Surrogate-model predictions

Al on Hf's site next to interstitial O in monoclinic HfO2 (space group P21/c) was studied in surrogate hybrid DFT (HSE06), where its E_bind for E_F at the CBM (positive if bound) equals 0.03 eV.
The F–C complex (F_N–C_i) in GaN was studied in surrogate hybrid DFT (HSE06), where its E_bind for F_N^0 + C_i^0 ⇌ (F_N–C_i)^0 (positive if bound) equals 2.46 eV.
Within ML-predicted hybrid DFT (HSE06), the vacancy–Na complex (V_Zn–Na_i) in InGaZnO4 (space group P2/m, #10) (compositionally ordered alloy) (remark: shallow levels aren't counted) is found to have a double donor level (2+/+) above E_v of 0.6 eV.
Within ML-predicted hybrid DFT (HSE06), the P–Te complex (P_Si–Te_Si) in 4H-SiC (remark: shallow levels aren't counted) is found to have a triple donor level (3+/2+) above E_v of 1.7 eV.
Within estimated DFT (r2SCAN), migration of the Fe interstitial in ZrO2 (space group P21/c, #14) (monoclinic, q = +2) is found to have a migration barrier of 3.29 eV.
The Mn–O complex (Mn_Hf–O_i) in HfZrO4 (space group Pc, #7) (compositionally ordered alloy) was studied in surrogate hybrid DFT (HSE06), where its E_bind for Mn_Hf^0 + O_i^2+ ⇌ (Mn_Hf–O_i)^2+ (positive if bound) equals 0.54 eV.
Within ML-estimated hybrid DFT (HSE06), Ti on Al's site next to interstitial Ni in rhombohedral LaAlO3 (space group R-3c) is found to have an E_bind for neutral pair from neutral constituents (positive if bound) of 0.34 eV.
Migration of the Ga interstitial in SiO2 (space group P3221, #154) (α-quartz, q = +3) was studied in estimated hybrid DFT (HSE06), where its migration barrier equals 0.19 eV.
The complex formed by substitutional Ag and an interstitial vanadium atom in Si was studied in ML-predicted hybrid DFT (HSE06), where its E_bind for neutral pair from neutral constituents (positive if bound) equals 2.04 eV.
The Mg–Si complex (Mg_Ga–Si_Sb) in GaSb was studied in ML-predicted hybrid DFT (HSE06), where its E_bind for neutral pair from neutral constituents (positive if bound) equals -0.04 eV.
Within ML-estimated hybrid DFT (HSE06), the Mg–Te complex (Mg_Ti–Te_O) in rutile TiO2 (space group P42/mnm, #136) is found to have an E_bind for Mg_Ti^2- + Te_O^6+ ⇌ (Mg_Ti–Te_O)^4+ (positive if bound) of 1.28 eV.
Within ML-predicted hybrid DFT (HSE06), the B–Sc complex (B_W–Sc_W) in 2H-WS2 is found to have an E_bind for neutral pair from neutral constituents (positive if bound) of 0.79 eV.